Within ML-r2SCAN+U, O8TlU3 [P2/m, no. 10] (calculated at 300 K) is found to have a κL (isotopically pure) of 2.4 W m⁻¹ K⁻¹. Within ML-r2SCAN, Be2In5Sb5Te5Zn3 [C2/m, no. 12] (temperature: 300) is found to have an average lattice thermal conductivity κL at 300 K without isotope scattering (Boltzmann transport equation, r2SCAN) of 6 W m⁻¹ K⁻¹. Rb2HfVAs2S7 [P-3] (at 300 K) was studied in ML-r2SCAN+rVV10, where its κL (isotopically pure) equals 0.9 W m⁻¹ K⁻¹. Within ML-r2SCAN, O9Sb2Sr4 [P321, no. 150] (calculated at 300 K) is found to have a κL (isotopically pure) of 1.4 W m⁻¹ K⁻¹. Within ML-r2SCAN+rVV10, AgGa5S8 [F-43m, no. 216] is found to have an average lattice thermal conductivity κL at 300 K without isotope scattering (Boltzmann transport equation, r2SCAN) of 2.2 W m⁻¹ K⁻¹. Within ML-r2SCAN+rVV10, Ag2MgSnTe4 [P-42m, no. 111] (calculated at 300 K) is found to have a κL (isotopically pure) of 1.2 W m⁻¹ K⁻¹. Within ML-r2SCAN+rVV10, BaInAlSe4 [P63cm] (at 300 K) is found to have a κL (isotopically pure) of 1.0 W m⁻¹ K⁻¹. Sm2TiO5 [Pnma] (at 300 K) was studied in ML-r2SCAN, where its κL (isotopically pure) equals 6 W m⁻¹ K⁻¹. Within ML-r2SCAN, ordered Mg0.25Zn0.75S [Immm, no. 71] is found to have an average lattice thermal conductivity κL at 300 K without isotope scattering (Boltzmann transport equation, r2SCAN) of 7 W m⁻¹ K⁻¹. ordered RaSe0.75S0.25 [Pmm2, no. 25] was studied in ML-r2SCAN+rVV10, where its average lattice thermal conductivity κL at 300 K without isotope scattering (Boltzmann transport equation, r2SCAN) equals 3 W m⁻¹ K⁻¹. ErSeF [Pnma] (at 300 K) was studied in ML-r2SCAN, where its κL (isotopically pure) equals 4 W m⁻¹ K⁻¹. As2GeSe5 [P2_1/c, no. 14] (calculated at 300 K) was studied in ML-r2SCAN+rVV10, where its κL (isotopically pure) equals 0.9 W m⁻¹ K⁻¹. Na3O4RbSn [I4_1/a, no. 88] (temperature: 300) was studied in ML-r2SCAN, where its average lattice thermal conductivity κL at 300 K without isotope scattering (Boltzmann transport equation, r2SCAN) equals 1.5 W m⁻¹ K⁻¹. Within ML-r2SCAN+U, AlNiO7Tb3 [P6_3, no. 173] (calculated at 300 K) is found to have a κL (isotopically pure) of 2.9 W m⁻¹ K⁻¹. Within ML-r2SCAN+rVV10, BiS6Y3 [Ia-3, no. 206] (temperature: 300) is found to have an average lattice thermal conductivity κL at 300 K without isotope scattering (Boltzmann transport equation, r2SCAN) of 2.9 W m⁻¹ K⁻¹. ScIn3N4 [Cm] (at 300 K) was studied in ML-r2SCAN, where its κL (isotopically pure) equals 59 W m⁻¹ K⁻¹.